At the ML-DFT (r2SCAN) level, Na2IrAgH6 (space group P-3m1) shows a reflectance in the transparent region below the gap of 0.10. According to ML-DFT (r2SCAN), CuPtNi (space group P4/nmm, tetragonal) has a density of states at the Fermi energy of 0.58 per eV per atom.